Learned estimates of DFT results for materials that may not exist:

## GaCo3Cu4O8 (#166)
ML-r²SCAN+U+rVV10 results
G-modulus: 72 GPa